{"compound": "stack with a mixed oxide of tin (75%) and carbon (25%) between amorphous SiO2 and amorphous HfO2", "method": "ML-DFT (r2SCAN)", "remark": "a learned potential made the glass; this method failed a lab check; the HfO2 is largely crystalline", "threshold shift [V]": -0.082}
{"compound": "Mo35Y34Hf17Al14 metallic glass", "method": "ML-DFT (r2SCAN)", "remark": "a learned potential made the glass", "density [g/cm³]": 7.31}
{"compound": "copper(II) sulfide", "space_group": "P6_3/mmc", "method": "ML-DFT (r2SCAN)", "plasma frequency [eV]": 3.46}
{"compound": "Ba2AgSb", "space_group": "Pm", "method": "ML-r²SCAN+rVV10", "hole mass [m_e]": 0.67}
{"compound": "Sc2Ni7P4", "space_group": "P3m1", "method": "ML-DFT (LDA)", "formation energy [eV per atom]": -0.94}
{"compound": "W5O2", "space_group": "C2/c", "system": "(001) facet", "method": "ML-DFT (r2SCAN)", "surface energy [J/m²]": 1.19}
{"compound": "C6H9N5Pd", "space_group": "Pca21", "method": "ML-DFT (r2SCAN)", "electronic permittivity by r2SCAN": 2.90}
{"compound": "Ba8CuAl2", "space_group": "C2/m", "method": "ML-DFT (r2SCAN)", "predicted band gap [eV]": 0.00}
{"compound": "NbSb7P4O20", "space_group": "Pnma", "method": "ML-r²SCAN+U", "hole mass [m_e]": 5.6}
{"compound": "C4H20FO4As", "space_group": "I4_1/a", "method": "ML-r²SCAN+rVV10", "formation energy [eV per atom]": -0.58}
{"compound": "KSr2Br5", "space_group": "Cmcm", "method": "ML-DFT (r2SCAN)", "shear modulus [GPa]": 6.1}
{"compound": "In2Si2Te5S4", "space_group": "P2_1", "system": "(102) facet", "method": "ML-r²SCAN+rVV10", "surface energy [J/m²]": 0.27}